Neural-network predictions for materials that may not exist.

Task: estimate the ML-DFT-r2SCAN result for the (010) face of vanadium iron oxide VFeO₄ (P1̄).
Answer: filled surface states above valence top 0.21 eV

Task: estimate the ML-DFT-r2SCAN result for the (100) surface of SrO (Fm-3m).
Answer: filled surface states above valence top 0.19 eV

Task: estimate the ML-r²SCAN+U result for the (213̄4) face of copper fluoride CuF₃ (R3̄).
Answer: filled surface states above valence top 0.6 eV

Q: What does ML-DFT-r2SCAN give for Y₃NS₃(011) (P1̄)?
A: The filled surface states above valence top is 0.26 eV.

Q: What does ML-DFT-r2SCAN give for the (011) surface of Ca4HfZrNiIrO12 (P1)?
A: The filled surface states above valence top is 0.23 eV.

Task: estimate the ML-DFT-r2SCAN result for GdGe₂TaO₈(100) (I4̄m2).
Answer: filled surface states above valence top 0.6 eV

Q: What does ML-r²SCAN+U give for the (10-14) surface of Fe2(SeO4)3 (R-3)?
A: The filled surface states above valence top is 0.34 eV.

Task: estimate the ML-DFT-r2SCAN result for the (101̄4) face of cesium thallium oxide CsTlO₂ (R3̄m).
Answer: filled surface states above valence top 0.15 eV

Q: What does ML-DFT-r2SCAN give for Ca₅As₄P₄(110) (C2/m)?
A: The filled surface states above valence top is 0.31 eV.

Q: What does ML-DFT-r2SCAN give for Rb₄Ge₉S₉(112) (P1̄)?
A: The filled surface states above valence top is 0.19 eV.

Q: What does ML-DFT-r2SCAN give for the (101̄) face of gadolinium aluminum oxide Gd₂Al₄O₉ (P1̄)?
A: The filled surface states above valence top is 0.47 eV.

Q: What does ML-DFT-r2SCAN give for the (100) face of calcium zirconium oxide CaZr₂O₅ (Pbam)?
A: The filled surface states above valence top is 0.24 eV.